{"formula": "TiAu4", "sg": "I4/m", "case": "neutral Ti vacancy, Ti-rich", "xc": "ML-DFT-r2SCAN", "formation energy E_f [eV]": 2.13}
{"formula": "SrNi2As2", "sg": "I4/mmm", "case": "neutral As vacancy, As-rich", "xc": "ML-DFT-r2SCAN", "formation energy E_f [eV]": 2.20}
{"formula": "Ca2Bi2O2Se3", "sg": "No. 12", "case": "neutral missing bismuth atom, μ_Bi at the Bi-rich limit", "xc": "ML-DFT-r2SCAN", "formation energy E_f [eV]": 3.39}
{"formula": "Y3AsS3", "sg": "No. 161", "case": "neutral missing sulfur atom, μ_S at the S-rich limit", "xc": "ML-DFT-r2SCAN", "formation energy E_f [eV]": 4.42}
{"formula": "Sr2MnO4", "sg": "No. 139", "case": "neutral missing oxygen atom, μ_O at the O-rich limit", "xc": "ML-DFT-r2SCAN", "formation energy E_f [eV]": 2.67}
{"formula": "MgHg2CdTe4", "sg": "I-42m", "case": "neutral Cd vacancy, Cd-rich", "xc": "ML-r²SCAN+rVV10", "formation energy E_f [eV]": 2.54}
{"formula": "LaY3S6", "sg": "P21/m", "case": "neutral Y vacancy, Y-rich", "xc": "ML-DFT-r2SCAN", "formation energy E_f [eV]": 8.83}
{"formula": "zinc phosphorus trisulfide", "sg": "No. 148", "case": "neutral missing zinc atom, μ_Zn at the Zn-rich limit", "xc": "ML-DFT-r2SCAN", "formation energy E_f [eV]": 3.04}
{"formula": "TlAgMg2S4", "sg": "No. 31", "case": "neutral missing silver atom, μ_Ag at the Ag-rich limit", "xc": "ML-r²SCAN+rVV10", "formation energy E_f [eV]": 1.68}
{"formula": "NaNb8In", "sg": "No. 99", "case": "neutral missing niobium atom, μ_Nb at the Nb-rich limit", "xc": "ML-DFT-r2SCAN", "formation energy E_f [eV]": 2.02}
{"formula": "Zr2ZnN", "sg": "No. 194", "case": "neutral missing nitrogen atom, μ_N at the N-rich limit", "xc": "ML-DFT-r2SCAN", "formation energy E_f [eV]": 4.61}
{"formula": "Hf4N5", "sg": "I4/m", "case": "neutral Hf vacancy, Hf-rich", "xc": "ML-DFT-r2SCAN", "formation energy E_f [eV]": 4.67}
{"formula": "CuZn2O3", "sg": "No. 194", "case": "neutral missing copper atom, μ_Cu at the Cu-rich limit", "xc": "ML-DFT-r2SCAN", "formation energy E_f [eV]": 2.33}
{"formula": "Sc6PtSe3S4", "sg": "No. 166", "case": "neutral missing sulfur atom, μ_S at the S-rich limit", "xc": "ML-r²SCAN+rVV10", "formation energy E_f [eV]": 4.43}
{"formula": "InCoP", "sg": "No. 62", "case": "neutral missing indium atom, μ_In at the In-rich limit", "xc": "ML-DFT-r2SCAN", "formation energy E_f [eV]": 0.38}
{"formula": "Sc2Au2Sn", "sg": "No. 127", "case": "neutral missing tin atom, μ_Sn at the Sn-rich limit", "xc": "ML-DFT-r2SCAN", "formation energy E_f [eV]": 1.87}